At the ML-r²SCAN shifted to the HSE06 gap level, Ca₂WO₅ [C2/c] shows a direct absorption onset at α = 10 μm⁻¹ of 4.77 eV. According to ML-r²SCAN+rVV10 shifted to the HSE06 gap, Zr₂MoO₄(TeO₃)₂ [C2/c] has a direct absorption onset at α = 10 μm⁻¹ of 4.31 eV. According to ML-r²SCAN shifted to the HSE06 gap + spin-orbit coupling, LaY2Tl4FeTe2Se6 [P-1] has a direct absorption onset at α = 10 μm⁻¹ of 2.08 eV. At the ML-r²SCAN+rVV10 shifted to the HSE06 gap level, TlHg₃As₂Br₃ [Pbcm] shows a direct absorption onset at α = 10 μm⁻¹ of 2.77 eV. According to ML-r²SCAN+rVV10 shifted to the HSE06 gap, Cs₃Dy₂I₉ [P6₃/mmc] has a direct absorption onset at α = 10 μm⁻¹ of 4.24 eV. According to ML-r²SCAN+rVV10 shifted to the HSE06 gap, Ag₃(NO₃)Se [P2₁3] has a direct absorption onset at α = 10 μm⁻¹ of 3.08 eV. At the ML-r²SCAN shifted to the HSE06 gap level, Y2Te2Se [C2/m] shows a direct absorption onset at α = 10 μm⁻¹ of 2.52 eV. At the ML-r²SCAN shifted to the HSE06 gap level, K6Ba6ScAl7O30 [P3] shows a direct absorption onset at α = 10 μm⁻¹ of 6.57 eV. According to ML-r²SCAN+rVV10 shifted to the HSE06 gap, LuZnAsO [R-3m] has a direct absorption onset at α = 10 μm⁻¹ of 3.07 eV. According to ML-r²SCAN shifted to the HSE06 gap, AuLaN₂ [Pna2₁] has a direct absorption onset at α = 10 μm⁻¹ of 2.50 eV. According to ML-r²SCAN+rVV10 shifted to the HSE06 gap, Bi₃SbTe₆ [R-3m] has a direct absorption onset at α = 10 μm⁻¹ of 1.26 eV. At the ML-r²SCAN+rVV10 shifted to the HSE06 gap level, BaAgTeCl [P4/nmm] shows a direct absorption onset at α = 10 μm⁻¹ of 3.35 eV. At the ML-r²SCAN+rVV10 shifted to the HSE06 gap level, C₁₆H₁₂O₅S [P-1] shows a direct absorption onset at α = 10 μm⁻¹ of 3.73 eV. At the ML-r²SCAN shifted to the HSE06 gap level, Yb₃Tl₅Zn₃P₂O₂₀ [P-1] shows a direct absorption onset at α = 10 μm⁻¹ of 4.13 eV. At the ML-r²SCAN shifted to the HSE06 gap level, GeOS [Cc] shows a direct absorption onset at α = 10 μm⁻¹ of 4.80 eV. According to ML-r²SCAN+rVV10 shifted to the HSE06 gap, Cs₄Ac₃YS₈ [R-3m] has a direct absorption onset at α = 10 μm⁻¹ of 3.99 eV.